Estimated by a model fitted to DFT

Task: estimate the ML-estimated r²SCAN+rVV10 result for a NbAu2(10-11)/SrHfO3(001) junction (remark: this method failed a lab check: work of separation).
Answer: ideal work of separation 1.55 J m⁻²

Task: estimate the ML-estimated r²SCAN+rVV10 result for the Sr(111)/Na2O(111) interface (remark: this method failed a lab check: a work of adhesion's change between two substrates).
Answer: ideal work of separation 0.36 J m⁻²

Q: What does ML-estimated r²SCAN+rVV10 give for Fm-3m ThSe(100) on Fm-3m Al(111)?
A: The ideal work of separation is 1.49 J m⁻².

Q: What does ML-estimated r²SCAN+rVV10 give for a Cu2SiSe3(010)/Ca3WO6(010) junction?
A: The ideal work of separation is 1.46 J m⁻².

Task: estimate the ML-estimated r²SCAN+rVV10 result for a MoP(10-10)/MgTa2O6(100) junction (remark: this method failed a lab check: work of separation).
Answer: ideal work of separation 0.58 J m⁻²

Task: estimate the ML-estimated r²SCAN+rVV10 result for P4/nmm ZrSiSe(001) on P41212 SiO2(001) (remark: this method failed a lab check: work of separation).
Answer: ideal work of separation 0.98 J m⁻²

Task: estimate the ML-estimated r²SCAN+rVV10 result for a Nb2Se(001)/KN3(112) junction (remark: this method failed a lab check: work of separation).
Answer: ideal work of separation 0.6 J m⁻²

Q: What does ML-estimated r²SCAN+rVV10 give for a cubic GaN(110)/OsSb2(110) junction?
A: The ideal work of separation is 1.65 J m⁻².

Task: estimate the ML-estimated r²SCAN+rVV10 result for a Ni(110)/MgNb2O6(010) junction (remark: this method failed a lab check: work of separation).
Answer: ideal work of separation 1.71 J m⁻²

Q: What does ML-estimated r²SCAN+rVV10 give for a TiTc(111)/K2Se3(110) junction (remark: this method failed a lab check: work of separation)?
A: The ideal work of separation is 3.08 J m⁻².

Q: What does ML-estimated r²SCAN+rVV10 give for a Cu2CdGeTe4(110)/NbRuSb(110) junction?
A: The ideal work of separation is 1.6 J m⁻².

Task: estimate the ML-estimated r²SCAN+rVV10 result for a SrO(100)/Na2Te(111) junction.
Answer: ideal work of separation 0.46 J m⁻²

Q: What does ML-estimated r²SCAN+rVV10 give for a SrMnO3(100)/Sr2Ta2O7(010) junction?
A: The ideal work of separation is 1.33 J m⁻².

Q: What does ML-estimated r²SCAN+rVV10 give for a LaPd3(100)/BiInO3(100) junction (remark: this method failed a lab check: work of separation)?
A: The ideal work of separation is 1.9 J m⁻².

Task: estimate the ML-estimated r²SCAN+rVV10 result for a LaPd3(110)/Pd(111) junction.
Answer: ideal work of separation 3.21 J m⁻²

Q: What does ML-estimated r²SCAN+rVV10 give for R-3 Mo3Te4(10-11) on Fm-3m PbF2(110) (remark: this method failed a lab check: work of separation)?
A: The ideal work of separation is 0.31 J m⁻².

Task: estimate the ML-estimated r²SCAN+rVV10 result for P63/m Nb3Se4(11-20) on I4/mmm In(110).
Answer: ideal work of separation 0.57 J m⁻²

Task: estimate the ML-estimated r²SCAN+rVV10 result for a hexagonal Co(0001)/hexagonal CdS(0001)B junction (remark: this method failed a lab check: work of separation).
Answer: ideal work of separation 2.15 J m⁻²

Task: estimate the ML-estimated r²SCAN+rVV10 result for Fm-3m Co(111) on Fm-3m SnF3(100) (remark: this method failed a lab check: work of separation).
Answer: ideal work of separation 0.46 J m⁻²

Q: What does ML-estimated r²SCAN+rVV10 give for a Mg(0001)/Cr(110) junction?
A: The ideal work of separation is 2.55 J m⁻².

Q: What does ML-estimated r²SCAN+rVV10 give for Fm-3m Cu(110) on I4/mcm Hf2Si(211)?
A: The ideal work of separation is 3.52 J m⁻².

Task: estimate the ML-estimated r²SCAN+rVV10 result for a TaO2(100)/ScRh3(111) junction.
Answer: ideal work of separation 2.77 J m⁻²

Q: What does ML-estimated r²SCAN+rVV10 give for a CuAu3(111)/hexagonal La(0001) junction?
A: The ideal work of separation is 2.99 J m⁻².

Task: estimate the ML-estimated r²SCAN+rVV10 result for Fm-3m PbS(100) on P42/mnm GeO2(100).
Answer: ideal work of separation 0.38 J m⁻²

Task: estimate the ML-estimated r²SCAN+rVV10 result for a Bi(01-12)/trigonal SiO2(10-10) junction (remark: this method failed a lab check: work of separation).
Answer: ideal work of separation 1.25 J m⁻²

Q: What does ML-estimated r²SCAN+rVV10 give for P42/n Zr3Ge(100) on Pnma CaZrO3(010) (remark: this method failed a lab check: work of separation)?
A: The ideal work of separation is 2.36 J m⁻².

Task: estimate the ML-estimated r²SCAN+rVV10 result for a MgO(100)/AgCoO2(0001) junction.
Answer: ideal work of separation 0.8 J m⁻²

Task: estimate the ML-estimated r²SCAN+rVV10 result for a Mo3B2(201)/AlInAs2(100) [zincblende (110)] junction (remark: this method failed a lab check: work of separation).
Answer: ideal work of separation 2.2 J m⁻²

Q: What does ML-estimated r²SCAN+rVV10 give for Pna21 BiInO3(110) on Fm-3m LiF(100)?
A: The ideal work of separation is 0.33 J m⁻².

Q: What does ML-estimated r²SCAN+rVV10 give for a ThTe(110)/LaPd3(100) junction?
A: The ideal work of separation is 2.97 J m⁻².

Q: What does ML-estimated r²SCAN+rVV10 give for Pnma PdSi(101) on P4/mmm TaRu(110)?
A: The ideal work of separation is 3.88 J m⁻².

Task: estimate the ML-estimated r²SCAN+rVV10 result for P63/mmc Re(0001) on P63/mmc Hf2S(10-12).
Answer: ideal work of separation 4.07 J m⁻²